Machine-learning estimates, not calculations

Calculations on I41/amd Zr9S2(001) on P42/mcm AgTaF6(001) with ML-estimated r2SCAN+rVV10 (remark: this method failed a lab check: work of separation) yield an interfacial work of separation of 1.9 J m⁻².